# Neural-network predictions for real and hypothetical materials (not calculations)

Calculations on C9H6N6 (P-1, triclinic) with ML-r2SCAN+rVV10 shifted to the HSE06 gap yield an ideal solar cell efficiency for a 0.5 μm thick absorber with direct absorption only of 0.0 %. With ML-r2SCAN + SOC, we obtain for C16H11Br4CsO6 (P-1, triclinic) a spin-splitting strength α in the conduction band of 0.0000 eV Å. With ML-r2SCAN shifted to the HSE06 gap, we obtain for NiB12H12 (Cc) a direct absorption onset at α = 1 μm⁻¹ of 3.18 eV. Calculations on V2Ga9Sn9Mo2W30 (Amm2) with ML-r2SCAN yield an interband imaginary permittivity ε″ at 3 eV of 20.1. With ML-r2SCAN shifted to the HSE06 gap, we obtain for BaAuBr5 (P4_32_12, tetragonal) a n at 589 nm of 2.60. With ML-r2SCAN, we obtain for CaAg2Ga3 (I4mm, tetragonal) a Re εr at 633 nm wavelength of -12.1. With ML-r2SCAN+rVV10 shifted to the HSE06 gap, we obtain for Ca4HgCl8 (C2/m, monoclinic) a direct absorption onset at α = 1 μm⁻¹ of 4.68 eV. Calculations on Ti3PtN (R-3c) with ML-r2SCAN yield a ρλ along the worst axis of 24.5 ×10⁻¹⁶ Ω m². Calculations on Li14V21CrFeO40 (P-42m, tetragonal) with ML-r2SCAN+U yield a lower limit of lattice thermal conductivity of 2.13 W/mK. With ML-r2SCAN+U, we obtain for Pr2NiTiO6 (P2_1/c, monoclinic) a Debye temperature θD of 511 K. Calculations on K2SiBiHW2O11 (P-1) with ML-r2SCAN yield a vibrational Helmholtz free energy at 200 K of 66.8 meV per atom. With ML-r2SCAN, we obtain for Pr2Co2SiC (Immm, orthorhombic) a minimum plasma frequency of 1.44 eV.